Rough figures, taken from calculations and perturbed at random

| Compound | Space group | System | Method | Remark | Result |
|---|---|---|---|---|---|
| α-quartz SiO2 | P3221 | F on O's site next to Mg on Si's site | approximate HSE06 | F_O–Mg_Si(-3) may not be converged; at or just beyond a band edge in HSE06 | (3-/1-) level relative to the valence band maximum 7.46 eV |
| SiC (silicon carbide) | P6_3mc, #186 | Pd hopping between interstitial positions, 4H, neutral charge state | approximate r²SCAN | - | migration barrier in the (0 0 1) plane 0.61 eV |
| rutile tin dioxide | P4_2/mnm, #136 | complex formed by In on the Sn site and In on the Sn site | approximate HSE06 | - | (0/1+) level relative to the valence band maximum -0.2 eV |
| zinc-blende gallium arsenide | - | complex formed by Si on the As site and an As vacancy | approximate HSE06 | v_As can rearrange into a lower defect | pair binding energy (Si_As′ + V_As^• → (Si_As–V_As)^×, positive = bound) 0.55 eV |
| Si (silicon) | Fd-3m, #227 | In hopping between interstitial positions, diamond-cubic, 1+ charge state | approximate HSE06 | - | energy barrier for three-dimensional migration 1.47 eV |
| monoclinic hafnium oxide | P2_1/c, #14 | complex formed by Ca on the Hf site and N on the O site | approximate HSE06 | the host may rearrange around Ca_Hf(0); the host may rearrange around N_O(+3) | pair binding energy (Ca_Hf^× + N_O^••• → (Ca_Hf–N_O)^•••, positive = bound) 2.79 eV |
| cubic zinc selenide | - | complex formed by a Se vacancy and a Zn vacancy | approximate HSE06 | - | (0/1+) level relative to the valence band maximum 0.11 eV |
| ZrSiO4 (zirconium silicate) | I4_1/amd, #141 | complex formed by Al on the Si site and H at an interstitial site | approximate HSE06 | - | pair binding energy (neutral pair from neutral constituents, positive = bound) 5.95 eV |